{"formula": "TaPd on amorphous ZrO2", "xc": "ML-DFT (r2SCAN)", "remark": "a learned potential made the glass; this method failed a lab check", "gate electrode EWF [eV]": 4.1}
{"formula": "P63/mmc WS2(0001) on I4/mmm Ba2ZnN2(110)", "xc": "ML-r2SCAN+rVV10 with HSE06 band edges", "valence band step from the substrate to the film [eV]": -0.7}
{"formula": "AuAsTeSe", "sg": "Cc", "case": "(010) surface", "xc": "ML-r2SCAN+rVV10", "ionization potential (IP) [eV]": 5.1}
{"formula": "ordered Y3SiSe1.5S0.5(20-1) surface", "sg": "C2/m", "xc": "ML-DFT (r2SCAN)", "WF [eV]": 3.0}
{"formula": "KTbSe2", "sg": "R-3m", "case": "at a temperature of 300 K", "xc": "ML-r2SCAN+rVV10", "κL (isotopically pure) [W/mK]": 4}
{"formula": "MgCuNi2O4", "sg": "Pnma", "xc": "ML-r2SCAN+U", "static dielectric constant": 12}
{"formula": "Hg2BeTe3", "sg": "Cmc21", "case": "Li_{Hg}", "xc": "ML-hybrid DFT (HSE06)", "remark": "further charges may be stable", "(-/0) level relative to the valence band maximum [eV]": 0.0}
{"formula": "ThIrGa(30-31) surface", "sg": "P-62m", "xc": "ML-DFT (r2SCAN)", "surface energy per unit area [J m-2]": 1.5}
{"formula": "amorphous Al68Sr20Si12 oxide", "xc": "ML-r2SCAN+rVV10", "remark": "a learned potential made the glass", "formation energy [eV atom⁻¹]": -3.2}
{"formula": "ML WSi2N4 supported on nickel disilicide (111)", "xc": "ML-r2SCAN+rVV10 with HSE06 band edges", "remark": "this method failed a lab check", "Schottky barrier Φn [eV]": 1.5}
{"formula": "a-Er0.5Be0.5O0.91N0.23/gallium nitride interface", "xc": "ML-r2SCAN with hybrid band edges", "remark": "a learned potential made the glass; this method failed a lab check; 4f levels left out", "electron barrier height [eV]": 1.5}
{"formula": "VAlO4(114) surface", "sg": "I41/a", "xc": "ML-DFT (r2SCAN)", "ionization potential (IP) [eV]": 7.9}